Machine-learning estimates, not calculations

ML-HSE06 run on theta-Al2O3 (space group C2/m), nearest-neighbour configuration of an interstitial Cr atom and the V_Al defect (remark: shallow levels aren't counted) finished: energy of the -1/-2 transition above the valence band top = 4.24 eV
surrogate HSE06 run on BN (space group F-43m), Hf on B's site next to interstitial Na (remark: shallow levels aren't counted) finished: thermodynamic 0/-1 level above the valence band = 5.7 eV
estimated HSE06 run on hexagonal La2O3 (space group P-3m1), C on La's site next to interstitial N (remark: shallow levels aren't counted) finished: -2/-4 charge-state transition energy above the VBM = 4.3 eV
ML-predicted HSE06 run on wurtzite ZnO, C on O's site next to Re on Zn's site finished: association energy for C_O(0) + Re_Zn(+3) → C_O–Re_Zn(+3) = 0.98 eV
estimated r2SCAN run on ZnSe (space group F-43m), Cr migration by the interstitial mechanism, zinc-blende, charge 0 finished: migration energy = 0.56 eV
ML-predicted HSE06 run on wurtzite BeO (space group P63mc), interstitial nickel beside niobium on the beryllium site (remark: shallow levels aren't counted) finished: E(-1/-2) − E_VBM = 8.51 eV
ML-predicted HSE06 run on monoclinic HfO2, Ba_Hf-Li_Hf pair finished: fixed-charge binding energy for Ba_Hf(0) + Li_Hf(-1) → Ba_Hf–Li_Hf(-1) = 2.44 eV
estimated HSE06 run on CaF2 (space group Fm-3m), substitutional Ti on the Ca site in the first coordination shell of Al at a site normally held by Ca finished: binding energy when E_F lies at the conduction band's bottom = 0.38 eV
ML-estimated HSE06 run on HfZrO4 (space group Pc), Cu_Zr-Li_Hf pair, an ordered alloy (remark: shallow levels aren't counted) finished: E(-5/-6) − E_VBM = 3.67 eV
estimated HSE06 run on diamond cubic Si (space group Fd-3m), interstitial Cu atom adjacent to an interstitial Cr atom (remark: shallow levels aren't counted) finished: ε(+2/+1) above the valence band maximum = 0.35 eV
surrogate r2SCAN run on SiC, interstitially diffusing Ni carrying total charge +2, 3C finished: kinetic barrier to long-range diffusion = 2.79 eV
estimated HSE06 run on α-quartz SiO2 (space group P3221), first-neighbour pair formed by an interstitial F atom and Se occupying one O site (remark: shallow levels aren't counted) finished: transition level above valence band (+3/+2) = 0.01 eV
ML-HSE06 run on InGaZnO4 (space group P2/m), Be on In's site next to Sc on Zn's site, an ordered alloy finished: binding energy when E_F lies at the conduction band's bottom = 0.52 eV
surrogate HSE06 run on monoclinic ZrO2, nearest-neighbor pair of a K atom at an interstitial site and P in place of one O atom (remark: shallow levels aren't counted) finished: transition level above valence band (0/-2) = 5.21 eV
ML-estimated HSE06 run on zinc-blende GaAs, interstitial carbon beside iron on the gallium site finished: binding energy of the neutral pair = 0.75 eV
estimated r2SCAN run on quartz-type GeO2, As(i), q = +5 finished: long-range migration barrier = 1.38 eV
ML-r2SCAN run on β-Si3N4, Pt interstitial with charge +2 finished: diffusion barrier = 0.67 eV
ML-estimated HSE06 run on germanium, complex of Zr at a site normally held by Ge and the Al_Ge substitutional defect at nearest-neighbour separation finished: binding energy (positive if they attract) (Fermi level at the valence band's top) = -0.16 eV
ML-predicted HSE06 run on rutile TiO2 (space group P42/mnm), Te on O's site next to interstitial H finished: binding energy (positive if they attract) (Te_O(0) + H_i(+1) → Te_O–H_i(+1)) = 0.16 eV
ML-estimated HSE06 run on zinc-blende CdTe (space group F-43m), nearest-neighbour configuration of Br on the Te sublattice and one Si atom in place of a host Cd atom (remark: shallow levels aren't counted) finished: ε(+3/+1) referenced to the valence band edge = 0.71 eV
estimated r2SCAN run on zinc-blende GaSb, Cd on Ga moving with a neighbouring V_Ga [0] finished: long-range migration barrier = 1.64 eV
estimated HSE06 run on 2H-WSe2, nearest-neighbour pair of one W atom in an interstitial position and the Ca-on-W substitution (remark: shallow levels aren't counted) finished: ε(0/-1) referenced to the valence band edge = 0.69 eV
surrogate HSE06 run on C (space group Fd-3m), Mg_C-Pt_C complex finished: binding energy of the pair in charge state +1 = 6.11 eV
estimated HSE06 run on wurtzite AlN, P on N's site next to Sc on Al's site finished: fixed-charge binding energy (q = +2) = 0.35 eV
surrogate HSE06 run on zinc-blende GaP, Sn substituting for Ga next to interstitial Li finished: binding energy at E_F = the conduction band's bottom = 0.01 eV
ML-estimated HSE06 run on cuprite Cu2O, single Co interstitial immediately neighbouring substitutional Nb on the Cu site (remark: shallow levels aren't counted) finished: transition level above valence band (+3/+2) = 0.26 eV
estimated HSE06 run on beta-Ga2O3 (space group C2/m), sodium atom at an interstitial site beside a P_O substitution finished: equilibrium binding energy at the conduction band's bottom = 0.54 eV
surrogate HSE06 run on sinoite (Si2N2O), complex of the V_Si defect and an interstitial Fe atom at nearest-neighbour separation (remark: shallow levels aren't counted) finished: E_C − ε(0/-1) = 4.29 eV
surrogate r2SCAN run on SnO2 (space group P42/mnm), Ge_int carrying total charge +2, rutile finished: hopping barrier for long-range diffusion = 0.97 eV
ML-HSE06 run on bixbyite In2O3 (space group Ia-3), one Be atom in place of a host In atom with Si substituting for O as its nearest neighbour (remark: shallow levels aren't counted) finished: (+5/+3) level measured from the valence band maximum = 1.73 eV
surrogate r2SCAN run on MgO (space group Fm-3m), Sn migration by the interstitial mechanism, rock-salt, charge 0 finished: migration enthalpy = 0.65 eV